# Estimates from a network trained on simulations for possibly hypothetical materials (not calculations)

C6H8CdClO3P in C2/c, No. 15 by ML-HSE06 -> predicted band gap 5.05 eV